The numbers that follow are not calculations or measurements: all are machine-learned estimates of what the specified method would give. Some random noise has been added.

Within estimated HSE, the binding energy (positive if they attract) (between neutral defects) for S on O's site next to interstitial N in HfZrO4 (Pc, an ordered alloy) comes to 0.6 eV.
Going by estimated HSE, the binding energy of the complex (positive means attraction) for neutral defects for Hf on Al's site next to interstitial Na in zinc-blende AlAs (F-43m) should be about 0.8 eV.
The estimated HSE functional places the pair binding energy for neutral defects (positive = bound) for Bi replacing As paired with an interstitial Pt atom in AsGa at 0.2 eV.
Within estimated HSE, the pair binding energy (positive means attraction) for neutral defects for Ba on Ga's site next to W on Ga's site in zinc-blende GaAs (F-43m) comes to 0.8 eV.
With estimated HSE, the binding energy of the complex for neutral defects (positive means attraction) for the V_{W}-Mg_{W} complex in tungstenite (tungsten disulfide) (P6₃/mmc) is 0.01 eV.
For the (Ta_{Si} + Oᵢ) complex in ZrSiO₄ (I4₁/amd, No. 141), the complex binding energy for neutral pair from neutral constituents (energy cost of separating the pair) at the estimated HSE level of theory is 4.47 eV.
Checked the estimated HSE pair binding energy (energy released on pairing) for neutral pair from neutral constituents for B on W's site next to Ba on W's site in 2H-WSe2 (P63/mmc) and got 1.3 eV.
In this work, the binding energy (positive if they attract) (between neutral defects) for a complex of As at the In position and H at the P position in zinc-blende InP (F-43m) at the estimated HSE level is 1.8 eV.
The estimated HSE value of the association energy (> 0 is attractive) for neutral defects for the F–H complex (F_P–H_P) in zinc-blende GaP (F-43m) is 1.8 eV.
For the Ru_La–Bi_La center in rhombohedral AlLaO3 (R-3c), the binding energy of the complex (positive means attraction) for neutral defects at the estimated HSE level of theory is 0.5 eV.
With exchange and correlation described by estimated HSE, the binding energy Eb for neutral defects (positive means attraction) for the zinc–nitrogen complex (Zn_i–N_i) in 2H-molybdenum disulphide is about 1.9 eV.
The value we adopt for the estimated HSE binding energy (positive means attraction) for neutral defects of interstitial Co next to interstitial Ta in zinc-blende InP (F-43m) is 1.5 eV.
For a defect pair of Cl substituting for O and the B interstitial in α-quartz GeO2 (#152), we find the estimated HSE pair binding energy (neutral defects, energy released on pairing) to be 0.2 eV.
